A fitted model's guesses for possibly hypothetical materials (not simulated directly)

When a TaGe2/InAlP2(001) stack is calculated with ML-r2SCAN meta-GGA, the interfacial energy γ is 1.1 J/m^2.
When Mn3CrFe3O10 (manganese chromium iron oxide) (#5) is calculated with ML-HSE06 hybrid DFT, the estimated energy band gap is 2.0 eV.
We ran ML-r²SCAN+rVV10 with HSE06 band edges on a MgGeO3(11-1) [C2/c]/MoTe2(0001) [P63/mmc] stack and found that its band offset VBM(film) − VBM(substrate) is -2.6 eV.
When Ga-As-Se-Ge glass (20 at.% As, 17 at.% Se and 12 at.% Ge, balance Ga) is calculated with ML-r²SCAN+D3 (remark: a learned potential made the glass), the form. energy is -0.3 eV/atom.
We ran ML-r2SCAN meta-GGA on Ta2MoCo20B6 (tantalum molybdenum cobalt boride) (#225) and found that its plasma frequency ω_p is 2.3 eV.
When Sc2Pt9Sb (scandium platinum antimonide) (#123) is calculated with ML-r2SCAN meta-GGA, the electrical resistivity at 300 K is 34 μΩ-cm.
We ran ML-r2SCAN meta-GGA on CaPo2AuO6 (#65) and found that its estimated energy band gap is 0.0 eV.
When Zr5Fe4Si2Ir2 (#176) is calculated with ML-GGA-PBEsol, the electrical resistivity at 300 K is 111 μΩ-cm.